Estimates, from a fitted model

# ML-estimated Debye temperature [K]; ML-estimated bulk modulus [GPa]; ML-estimated shear modulus μ [GPa]
SiBa1.5484Mg0.0316Se0.39 | 203 34.6 19.4
Ta$_{0.86}$Zr$_{0.14}$ | 243 173 58
BiH$_2$Cl (R$\bar{3}$m) | 133 16.4 6.8
YAsOsO | 319 144 64
RuSi$_6$ | 586 138 83
Rb21NaCdNb3Sb13 | 129 15.6 7.3
CdLa$_6$Sb$_{15}$ | 211 54 28.2
PtSrP$_3$ | 322 97 41.8